The numbers that follow are not calculations or measurements: all are machine-learned estimates of what the specified method would give. Some random noise has been added.

For the work of separation (relaxed, with the impurity staying on whichever surface gives the lower energy) for La₂O₃(0001) (A-type sesquioxide type) coated with Pd(111), with N at a dose of 1.3e15 cm^-2 at the boundary (remark: this method failed a lab check: a work of adhesion's change between two substrates), the ML-estimated r²SCAN+rVV10 value is 0.43 J m-2.
ML-estimated r2SCAN puts the impurity-modified work of separation for the Nb(110)/ZrO₂(100) (polar orthorhombic hafnia structure) junction incorporating 1.2e15 atoms/cm² of O (remark: not checked against measurements) at about 0.9 J m-2.
The entry for the Au(111)/VSi₂(0001) (C40 type) boundary decorated with 5.6 Cl atoms per square nanometre (remark: this method has passed no lab check, and failed one on pairs that react) records the ML-estimated r²SCAN+rVV10 relaxed adhesion energy (work per area to split the interface, minimized over which surface keeps the impurity) as 0.3 J m-2.
We report the ML-estimated r²SCAN+rVV10 relaxed interfacial work of separation for Bi(0001) on CoSi₂(111) (fluorite type) with O at an areal density of 8.2 nm^-2 trapped beneath the film (remark: this method has passed no lab check, and failed one on pairs that react) as 0.4 J m-2.
